Machine-learned estimates follow: all values approximate what the named method would give, and none is a calculation or measurement. Some random noise has been added.

If ML-predicted r2SCAN meta-GGA is used for an interstitial Ru atom in the interfacial region of VRh (relaxed from COD 1523175)/Ge(100) (remark: an idealized interface), the resulting solute segregation energy (energy with the dopant at its preferred interface site less that with it in the semiconductor) is about -1.6 eV.
The short answer is that the ML-predicted HSE06 hybrid DFT pairing energy (neutral pair from neutral constituents, energy released on pairing) for a pair made of a Hf interstitial defect and a substitutional Hf atom (Hf_i–Hf_Si) in Si is 1.28 eV.
The binding energy E_b for neutral defects (energy released on pairing) obtained with ML-predicted HSE06 hybrid DFT for In_Si–F_i in hafnon (HfO4Si) is 1.01 eV.
System: a single Pt interstitial attached to the Be4V complex in diamond-cubic Ge (Fd-3m); functional: ML-predicted HSE06 hybrid DFT; incremental binding energy (separate cluster and interstitial minus the combined complex, all neutral): 3.3 eV.
Note that the ML-predicted HSE06 hybrid DFT E_bind (> 0 is attractive) for neutral defects for a Zn–Fe defect pair (Zn_i–Fe_Si) in elemental silicon-I is 2.43 eV.
The ML-predicted HSE06 hybrid DFT prediction for the stepwise interstitial binding energy of the Fe interstitial trapped by a vacancy decorated with two Al on adjacent substitutional sites in diamond-cubic Ge (Fd-3m) (remark: all defects neutral) is about 2.2 eV.
Applied to Cr<sub>Si</sub>-Pt<sub>i</sub> in zinc-blende SiGe (long-range-ordered alloy), ML-predicted HSE06 hybrid DFT gives the complex binding energy (energy released on pairing) for neutral pair from neutral constituents as 1.33 eV.
Next is W(110) bonded to MoSi2(101) (molybdenum disilicide structure) with 8.0e14 Al atoms per square centimetre in between (remark: this method has passed no lab check, and failed one on pairs that react), where ML-predicted r2SCAN+rVV10 puts the relaxed work of adhesion at 3.42 J m⁻².
For HfSiO4(100) (zircon structure) covered first with an amount of Cr equivalent to 1.07 ML and then with Pt(001) (remark: this method failed a lab check: a work of adhesion's change between two substrates), we find the ML-predicted r2SCAN+rVV10 work of separation (relaxed, with the impurity staying on whichever surface gives the lower energy) to be 1.54 J m⁻².
The ML-predicted HSE06 hybrid DFT value of the E_bind (neutral pair from neutral constituents, positive = bound) for Mo replacing Al neighboring Si replacing Al in rhombohedral LaAlO3 is 0.90 eV.
